monoclinic Ba2PdHfO6 [P21/c, no. 14] by ML-r²SCAN -> ion-clamped dielectric constant 6.03
triclinic Cs2Ca3Ge2S8 [P-1, no. 2] by ML-HSE -> ion-clamped dielectric constant 3.98
orthorhombic Cd8Se3SO16 [Fddd, no. 70] by ML-r²SCAN -> ε_∞ (r2SCAN) 3.96
cubic Er3Ga5O12 [Ia-3d, no. 230] by ML-r²SCAN -> ε_∞ (r2SCAN) 3.83
monoclinic Sn(NAg2)2F2 [C2/m, no. 12] by ML-r2SCAN and r2SCAN+rVV10 -> ion-clamped dielectric constant 7.01
orthorhombic Ca2ZrO4 [Pbam, no. 55] by ML-r²SCAN -> ε_∞ (r2SCAN) 3.80
tetragonal Mg2TeSe [I-42d, no. 122] by ML-r2SCAN+rVV10 and HSE06 -> ion-clamped dielectric constant 4.69
tetragonal K6Rb9I5O25 [P-4m2, no. 115] by ML-HSE -> ion-clamped dielectric constant 2.53
monoclinic Si4ON5H [Cm, no. 8] by ML-r2SCAN and r2SCAN+rVV10 -> ion-clamped dielectric constant 3.33
monoclinic Mg15Te4Se11 [P21, no. 4] by ML-HSE -> ion-clamped dielectric constant 4.48
tetragonal Sc4InN5 [I4/m, no. 87] by ML-r²SCAN -> ε_∞ (r2SCAN) 8.6
tetragonal Sc3Al2B3O12 [I-4m2, no. 119] by ML-r²SCAN -> ε_∞ (r2SCAN) 3.73
FeSn2(CN)6 [P-3] by ML-r²SCAN -> ion-clamped dielectric constant 3.83
monoclinic BaSr2Mn2Si4O14 [C2, no. 5] by ML-HSE -> ion-clamped dielectric constant 3.15
orthorhombic CuTi2O5 [Cmcm, no. 63] by ML-HSE -> ion-clamped dielectric constant 4.74
rhombohedral KGdO2 [R-3m, no. 166] by ML-HSE -> ion-clamped dielectric constant 3.33
triclinic HfSn(BO3)2 [P-1, no. 2] by ML-HSE06, on the structure from r2SCANh -> electronic contribution to the relative permittivity at the HSE06 level 3.74
tetragonal Y6UBi2O15 [I-42d, no. 122] by ML-r²SCAN -> ion-clamped dielectric constant 4.94
CaInF6 [P-1] by ML-HSE -> ion-clamped dielectric constant 2.24
tetragonal Ag3CuO2 [I-42d, no. 122] by ML-HSE -> ion-clamped dielectric constant 6.11
Cs2Rb5Au3O2 [I4/mmm] by ML-HSE -> ion-clamped dielectric constant 3.68
orthorhombic Mg3ZnO4 [Pnma, no. 62] by ML-HSE -> ion-clamped dielectric constant 2.96
rhombohedral Ca2RuZrO6 [R-3, no. 148] by ML-PBEsol+U -> ion-clamped dielectric constant 7.05
triclinic MgMn2Ge2O8 [P1, no. 1] by ML-r2SCAN and HSE06 -> ion-clamped dielectric constant 3.82
orthorhombic Al4In2Se6S3 [Fmm2, no. 42] by ML-r²SCAN -> ε_∞ (r2SCAN) 5.38
orthorhombic Hf3TiNbCuO12 [Pnma, no. 62] by ML-HSE -> ion-clamped dielectric constant 5.49
tetragonal Ca9Y2Ho4Se6S12 [I4/mmm, no. 139] by ML-r²SCAN -> ε_∞ (r2SCAN) 5.41
monoclinic V4O3F9 [C2, no. 5] by ML-HSE -> ion-clamped dielectric constant 3.64
orthorhombic BaY2Te4 [Cmcm, no. 63] by ML-r²SCAN -> ε_∞ (r2SCAN) 7.56
orthorhombic Ga2TeS2 [Immm, no. 71] by ML-r²SCAN -> ion-clamped dielectric constant 6.85
orthorhombic strontium tellurite (SrTeO3) [Pnma, no. 62] by ML-HSE -> ion-clamped dielectric constant 3.40
tetragonal MnInCrS4 [P4122, no. 91] by ML-r²SCAN -> ion-clamped dielectric constant 7.78